Provenance: each value below was estimated by a machine-learned model emulating the named method, and none was calculated or measured. Some random noise has been added.

For a system consisting of the vacancy–W complex (v<sub>O</sub>–W<sub>i</sub>) in tetragonal germanium(IV) oxide, the ML-estimated hybrid DFT (HSE06) complex binding energy for neutral pair from neutral constituents (energy cost of separating the pair) is about 3.4 eV.
At the ML-estimated hybrid DFT (HSE06) level, the pairing energy (positive if bound) for neutral pair from neutral constituents for an oxygen vacancy defect next to germanium on the nitrogen site in sinoite (Si2N2O) is 2.4 eV.
We report the ML-estimated hybrid DFT (HSE06) binding energy (positive if they attract) (between neutral defects) for N on O's site next to Zr on Si's site in HfSiO4 (I41/amd) as -0.2 eV.
For titanium substituting for silicon complexed with interstitial carbon in 4H-silicon carbide, ML-estimated hybrid DFT (HSE06) gives the binding energy (positive if they attract) (between neutral defects) as 0.6 eV.
For reference, the ML-estimated hybrid DFT (HSE06) binding energy of the complex (isolated defects minus complex) for neutral defects for the W-Br pair (W_i–Br_C) in cubic diamond (C) is 2.1 eV.
The ML-estimated hybrid DFT (HSE06) value of the binding energy (positive if they attract) (between neutral defects) for the Zn(La)-V(O) complex in A-La₂O₃ is 4.1 eV.
Estimated Eb for neutral defects (> 0 is attractive) for the Pd interstitial adjacent to an Ag-for-W substitution in 2H-tungsten diselenide (ML-estimated hybrid DFT (HSE06)): about 2.0 eV.
[ML-estimated hybrid DFT (HSE06)] The pair binding energy (energy cost of separating the pair) for neutral pair from neutral constituents for interstitial Pd next to interstitial Zn in rutile GeO2 (P42/mnm) is 0.6 eV.
The ML-estimated hybrid DFT (HSE06) number for the pairing energy (neutral defects, positive = bound) of Fe on B's site next to interstitial O in cubic BAs (F-43m) is about 0.97 eV.
Using ML-estimated hybrid DFT (HSE06), we find that the E_bind for neutral defects (energy cost of separating the pair) for Zn-site Bi paired with Au at an interstitial site in zinc-blende ZnS is 2.27 eV.
Note that the ML-estimated hybrid DFT (HSE06) E_bind (positive = bound) for neutral defects for a F–Te defect pair (F_O–Te_O) in cubic indium oxide is 0.3 eV.
